Rough figures, taken from calculations and perturbed at random

Ag migration by the vacancy mechanism in NiSi in Pnma (orthorhombic, on Ni's site, paired with a vacancy of Ni) was studied in approximate r2SCAN, where its migration barrier (in all three dimensions) equals 2.56 eV.

Cr on Ir moving with a neighbouring V_Ir in fcc Ir was studied in approximate r2SCAN, where its migration barrier (in all three dimensions) equals 2.12 eV.